formula; space group; functional; result
triclinic Ni1 O3 Pd1; P-1; ML-r²SCAN+U; estimated least direct gap 1.2 eV
La11VSn5Au2; Imm2; ML-r2SCAN meta-GGA; spin polarisation of current 2 %